ML estimates (not calculations):

When the interface of GaAs₁₋ₓPₓ (x = 0.1875) with InAs₁₋ₓPₓ (x = 0.5625) grown on In₀.₃₇₅Al₀.₆₂₅As(001) is calculated with ML-HSE06 with spin–orbit coupling (remark: this method failed a lab check), the conduction band offset ΔEc (positive if lower in GaAs₀.₈₁₂₅P₀.₁₈₇₅) is -0.27 eV.

We ran ML-r2SCAN on a pair of Co_Si and Si_Co antisite defects in Sc₂Co₃Si (P6₃/mmc) (charge: 0) and found that its swap energy ΔE_swap for two nearby atoms is 1.05 eV.

We ran ML-r2SCAN+rVV10 on BaZrCl₆ (C2/c) and found that its valence-band hole effective mass is 4.6 mₑ.

When a vacant oxygen site in h-YInO₃ is calculated with ML-DD-RSH-CAM (remark: further charges may be stable), the ε(0/+1) − Ev is 3.92 eV.

We ran ML-r2SCAN+rVV10 on CdF2·H2O (C2) and found that its modulus of rigidity is 19.3 GPa.

We ran ML-r2SCAN on a Ca₂MgBi₂(010) slab (Ibam) and found that its surface energy σ is 0.41 J/m^2.

When vacancy-mediated barium self-diffusion in BaBeO₂ (Pmc2₁) (ion charge: 2, path: the easiest) is calculated with ML-r2SCAN on a learned potential's paths, the Em is 1.17 eV.

When P63mc AlN(10-10) on Fm-3m MnO(100) is calculated with ML-r2SCAN+rVV10 with HSE06 band edges, the valence band offset ΔEv (positive if lower in MnO) is -0.55 eV.

We ran ML-r2SCAN on Ba₇CaTi₈O₂₄ (Pm-3m) and found that its average electron effective mass is 0.72 mₑ.

We ran ML-r2SCAN on Ce₆PtTiO₁₅ (Fmmm) and found that its bulk elastic modulus is 189 GPa.

When a neutral vacant boron site in B₇GaP₈ (F-43m) (B-rich conditions) is calculated with ML-r2SCAN+rVV10, the formation energy is 3.65 eV.

When a W(110) (Im-3m) contact on rhombohedral CaCN₂(01-12) is calculated with ML-r2SCAN+rVV10 with HSE06 band edges (remark: this method failed a lab check), the electron injection barrier is 1.95 eV.